{"formula": "3C-SiC with an a-Mg0.7Sc0.3O1.15 overlayer", "xc": "ML-r2SCAN with hybrid band edges", "remark": "a learned potential made the glass; this method failed a lab check", "conduction band offset (Mg0.7Sc0.3O1.15 relative to 3C-SiC) [eV]": 2.77}
{"formula": "ML WSe2 with an a-Ba0.9Ti0.1O1.1 overlayer", "xc": "ML-r2SCAN with hybrid band edges", "remark": "a learned potential made the glass; this method failed a lab check", "conduction band offset (Ba0.9Ti0.1O1.1 relative to WSe2) [eV]": 2.44}
{"formula": "Ge with an a-Be0.9Y0.1O1.05 overlayer", "xc": "ML-r2SCAN with hybrid band edges", "remark": "a learned potential made the glass; this method failed a lab check", "conduction band offset (Be0.9Y0.1O1.05 relative to Ge) [eV]": 3.76}
{"formula": "amorphous Nb2O5 on monolayer MoTe2", "xc": "ML-r2SCAN with hybrid band edges", "remark": "a learned potential made the glass; this method failed a lab check", "conduction band offset (Nb2O5 relative to MoTe2) [eV]": -0.29}
{"formula": "GaN with an a-Ba0.7B0.3O1.15 overlayer", "xc": "ML-r2SCAN with hybrid band edges", "remark": "a learned potential made the glass; this method failed a lab check", "conduction band offset (Ba0.7B0.3O1.15 relative to GaN) [eV]": 1.38}
{"formula": "Ga2AsSb with an a-Ca0.9Zn0.1O overlayer", "xc": "ML-r2SCAN with hybrid band edges", "remark": "a learned potential made the glass; this method failed a lab check", "conduction band offset (Ca0.9Zn0.1O1 relative to Ga2AsSb) [eV]": 1.70}
{"formula": "4H-SiC with an a-Be0.6La0.4O1.2 overlayer", "xc": "ML-r2SCAN with hybrid band edges", "remark": "a learned potential made the glass; this method failed a lab check", "conduction band offset (Be0.6La0.4O1.2 relative to 4H-SiC) [eV]": 0.93}
{"formula": "4H-SiC with an a-Zr0.9Ti0.1O1.22N0.52 overlayer", "xc": "ML-r2SCAN with hybrid band edges", "remark": "a learned potential made the glass; this method failed a lab check", "conduction band offset (Zr0.9Ti0.1O1.22N0.52 relative to 4H-SiC) [eV]": -0.47}